ML-r2SCAN and HSE06 predicts that Na2NbIO7 (R3m) has an ε(0) of 20.3.
ML-r2SCAN+U and HSE06 gives BaFe6As4O20 (Pm) an ε(0) of 13.1.